| formula | space group | system | method | remark | result |
|---|---|---|---|---|---|
| orthorhombic AgPdAl | Imma | (011) facet | ML-r2SCAN | - | surface energy 1.32 J/m2 |
| rhombohedral Al(N$_{3}$)$_{3}$ | R-3 | (0001) facet | ML-r2SCAN | - | surface energy 0.03 J/m2 |
| cubic Ti$_{6}$PtZn | Pm-3 | - | ML-r2SCAN | - | formation energy -0.39 eV/atom |
| Co–Fe–Nb–Si metallic glass (40 at.% Co, 32 at.% Fe, 20 at.% Nb and 8 at.% Si) | - | - | ML-r2SCAN | a learned potential made the glass | density 8.17 g/cm³ |
| cubic Mg$_{7}$Sn$_{2}$Sb$_{2}$ | Fd-3m | - | ML-r2SCAN+rVV10 | - | electron effective mass 0.270 m_e |
| silicon(111)/Al$_{6}$Ge$_{5}$(11-20) | - | - | ML-r2SCAN+rVV10 | this method failed a lab check | work of separation 2.36 J/m² |
| rhombohedral Ba$_{2}$Ni$_{2}$I | R-3m | - | ML-r2SCAN | - | predicted band gap 0.00 eV |
| amorphous Nb93Mg7 oxynitride with 6% N | - | - | ML-r2SCAN with HSE06's shift | a learned potential made the glass; this method failed a lab check | predicted Tauc gap 3.86 eV |
| monoclinic Ba$_{2}$Bi$_{2}$O$_{5}$ | P2$_{1}$/c | $\mathrm{P_{O}}$ defect | an ML model of the study of a defect (r2SCAN, against HSE06's band edges) | further charges may be stable | defect's formation energy in mid-gap, under the growth that favours it 5.62 eV |
| orthorhombic Ir$_{3}$Zn | Pnma | - | ML-r2SCAN | - | bulk modulus 287 GPa |
| amorphous Ti58Sb42 oxide | - | - | ML-HSE06 | a learned potential made the glass | predicted gap with tail states 3.82 eV |
| triclinic Ga$_{4}$Sn$_{3}$O$_{12}$ | P1 | - | ML-r2SCAN | - | static dielectric constant 14.0 |